Estimates from a network trained on simulations (not first-principles results)

According to ML-r²SCAN, the Ga–V exchange defect in Ga2V3 (No. 127) (charge: 0) has a formation energy of a pair of neighbouring anti-site defects of 2.36 eV.